Estimates, from a fitted model

For each compound: ML-estimated volume per atom V₀ [Å³ per atom]; ML-estimated Knoop hardness [GPa]
ErPd2Pt7 = 15.87, 2.2
Ba₁.₃Ca₀.₇TiO₄ = 15.38, 6.2
Na₁.₉₂K₀.₀₈Cu₂Si₄O₁₁ (P1̄, #2) = 13.28, 7.5
Mo₂H₆Os₅C₆S₅ = 12.86, 6.3
LiMg₂NbCO₇ = 10.35, 5.4
Mo₄Tb₂Ga₃C₃ = 15.12, 4.7
Sr₂Y₃ = 40.7, 0.80
Sr3Ta1.8Nb4.2Si4O26 = 13.69, 7.9
RbCdAsS₃ = 27.0, 1.0
H₆C₃Se₂TeO₃F₃ = 13.17, 1.3
Sr9Y4Cu2O14 = 15.91, 7.0
P₅IO₇ = 17.92, 2.5
N₀.₂₅O₀.₇₅ = 13.83, 0.9
Li₃SbS₄ = 21.4, 1.8
Ga₆H₂IAl₃ = 19.82, 2.7
Sr₄Ba₅Er₈O₂₁ = 16.02, 7.1
IH₈V₄Se₂F₄ = 13.20, 2.7
Cr₄GePb₄S₁₂ = 20.8, 2.3
KAl = 36.6, 1.2
Ca₃H₁₆C₃Se₄N₂O₁₃.₄S₀.₆ = 11.08, 1.0
MnH2OF2 = 10.29, 1.9
TeC₂O₂ (Pbca, #61) = 17.90, 2.4
Mg₂Ce₃Ru₃O₁₄ (R3̄m, #166) = 12.10, 10
Zr₇Nb₃C₇N₃ = 12.19, 23
Sr₂H₆Fe = 11.38, 3.7
CsSi3I (Pmna) = 31.1, 2.5
Pd2FeH20N2O6F8 = 8.99, 1.5
Sr₂Co₀.₆₁Fe₀.₃₉Te₀.₈₉O₆ = 12.54, 7.1
PtPrP = 20.2, 4.9
Mg₂PdO₃ (Immm, #71) = 10.50, 10
KBa₃AgMo₄O₁₆ = 15.99, 3.8
Cd₀.₀₂Be₀.₉₈ (P6₃/mmc, #194) = 8.50, 5.3